Co4As3O (space group P-3m1) by ML-r2SCAN meta-GGA → bulk elastic modulus 117 GPa
CoNi₃Rh₂ (space group No. 12) by ML-r2SCAN meta-GGA → bulk elastic modulus 223 GPa
Mg₄Be₃BPt₄Rh₈ (space group No. 123) by ML-r2SCAN meta-GGA → bulk elastic modulus 194 GPa
Ba₃Sb₂O (space group No. 55) by ML-r2SCAN+rVV10 → bulk elastic modulus 36.1 GPa
Mg₅Fe₄O₉ (space group No. 36) by ML-r2SCAN meta-GGA → bulk elastic modulus 165 GPa
YGe₃ (space group No. 166) by ML-r2SCAN meta-GGA → bulk elastic modulus 75 GPa
Zn₅Ga₂O₈ (space group No. 160) by ML-r2SCAN meta-GGA → bulk elastic modulus 161 GPa
MgV₂(PO₄)₂(OH)₂ (space group No. 2) by ML-r2SCAN+U → bulk elastic modulus 104 GPa
BeCoRuO₅ (space group No. 14) by ML-r2SCAN meta-GGA → bulk elastic modulus 193 GPa
NbTi₂Ge₆ (space group No. 21) by ML-r2SCAN meta-GGA → bulk elastic modulus 137 GPa
SrCo₃Pd₄O₁₂ (space group No. 123) by ML-r2SCAN+U → bulk elastic modulus 196 GPa
BaLaMn₂N₅ (space group No. 5) by ML-r2SCAN meta-GGA → bulk elastic modulus 93 GPa
Y₁₀Zr₂Ga₃ (space group No. 5) by ML-r2SCAN meta-GGA → bulk elastic modulus 54 GPa
Cr2Si3 (space group I4/mmm) by ML-DFT (PBEsol) → bulk elastic modulus 214 GPa
Nd₂BiO (space group No. 129) by ML-r2SCAN meta-GGA → bulk elastic modulus 77 GPa
SrRu(PO₄)₂ (space group No. 1) by ML-r2SCAN meta-GGA → bulk elastic modulus 78 GPa